Surrogate-model predictions for known or invented materials (not simulated directly)

Calculations on the LiI(110) [Fm-3m]/Ta4AlC3(0001) [P6_3/mmc] interface with ML-r²SCAN+rVV10 (remark: this method failed a lab check) yield a work of separation of 1.19 J/m².
Calculations on the Zn2SnO4(001) [Imma] [spinel (100)]/SiS2(010) [Ibam] interface with ML-r²SCAN+rVV10 (remark: this method failed a lab check) yield a work of separation of 0.37 J/m².